## C6H6TeInBr [P21]
ML-r2SCAN+rVV10 shifted to the HSE06 gap results
optical birefringence (λ → ∞): 0.16

## C30H10Gd4S26 [P-1, triclinic]
ML-r2SCAN+rVV10 shifted to the HSE06 gap results
optical birefringence (λ → ∞): 0.4